Machine-learning estimates, not calculations

1. 3C-Ag(111) on top of CrB-type NiB(010): ML-estimated r²SCAN+rVV10 work of separation per unit area 2.24 J/m2
2. P6/mmm YSi2(10-10) on Im-3m Mo(100): ML-estimated r²SCAN+rVV10 work of separation per unit area 4.53 J/m2
3. Pm-3m LaPd3(100) on I4/mmm Na4OI2(001): ML-estimated r²SCAN+rVV10 (remark: this method failed a lab check: work of separation) work of separation per unit area 0.7 J/m2
4. film of Pb(001) on TaC(001): ML-estimated r²SCAN+rVV10 (remark: this method has passed no lab check, and failed one on pairs that react) interface separation energy 0.98 J/m2
5. trigonal NiTe₂(0001) on top of face-centered cubic Pt(111): ML-estimated r²SCAN+rVV10 work of separation per unit area 2.17 J/m2
6. D0a Cu₃Al(001) on top of orthorhombic Ru₄Si₃(001): ML-estimated r²SCAN+rVV10 work of separation per unit area 4.13 J/m2
7. cubic SrMg(110) on top of cubic ZrRu(110): ML-estimated r²SCAN+rVV10 work of separation per unit area 2.2 J/m2
8. Fm-3m InTe(111) on Pm-3m Cu3Au(110): ML-estimated r²SCAN+rVV10 work of separation per unit area 1.8 J/m2
9. tetragonal Ti₅Se₄(100) on top of NiAs-type RhTe(101̄0): ML-estimated r²SCAN+rVV10 work of separation per unit area 0.6 J/m2
10. rock-salt NbN(100) on top of monoclinic Ag₂SiS₃(001): ML-estimated r²SCAN+rVV10 (remark: this method failed a lab check: work of separation) work of separation per unit area 0.72 J/m2
11. D03 LaMg₃(100) on top of orthorhombic Pb₂OClF(010): ML-estimated r²SCAN+rVV10 (remark: this method failed a lab check: work of separation) work of separation per unit area 0.61 J/m2
12. I4/mmm Y2BiO2(101) on Fm-3m ThN(100): ML-estimated r²SCAN+rVV10 work of separation per unit area 1.73 J/m2
13. hexagonal Hf₅Al₃N(101̄0) on top of L12 ScRh₃(100): ML-estimated r²SCAN+rVV10 work of separation per unit area 5.63 J/m2
14. tetragonal ZrS(001) on top of cubic MgAl₂O₄(100): ML-estimated r²SCAN+rVV10 (remark: this method failed a lab check: work of separation) work of separation per unit area 1.38 J/m2
15. trigonal Ge₂Sb₂Te₅(0001) on top of hexagonal TlInS₂(0001): ML-estimated r²SCAN+rVV10 work of separation per unit area 0.25 J/m2
16. P4/nmm NaMgAs(001) on Fm-3m SnF3(100): ML-estimated r²SCAN+rVV10 work of separation per unit area 0.92 J/m2
17. cubic BaMoO₃(110) on top of cubic RbBr(110): ML-estimated r²SCAN+rVV10 (remark: this method failed a lab check: work of separation) work of separation per unit area 0.66 J/m2
18. B2 PrCd(100) on top of orthorhombic BaB₂Se₆(001): ML-estimated r²SCAN+rVV10 (remark: this method failed a lab check: work of separation) work of separation per unit area 2.84 J/m2
19. I4/m Ga2Te5(121) on I-4 ZnAl2Te4(100): ML-estimated r²SCAN+rVV10 work of separation per unit area 0.39 J/m2
20. Aea2 Si2CN4(100) on Immm K2PtS2(001): ML-estimated r²SCAN+rVV10 work of separation per unit area 0.38 J/m2
21. monoclinic Y₂Si₂O₇(110) on top of orthorhombic K₂PtS₂(011): ML-estimated r²SCAN+rVV10 work of separation per unit area 0.97 J/m2
22. tetragonal CuAl₂(101) on top of face-centered cubic Au(100): ML-estimated r²SCAN+rVV10 work of separation per unit area 2.9 J/m2
23. orthorhombic HfSi(110) on top of cubic Ge(100): ML-estimated r²SCAN+rVV10 (remark: this method failed a lab check: work of separation) work of separation per unit area 1.81 J/m2
24. Fm-3m LuS(100) on P-3m1 SrMg2As2(0001): ML-estimated r²SCAN+rVV10 (remark: this method failed a lab check: work of separation) work of separation per unit area 0.91 J/m2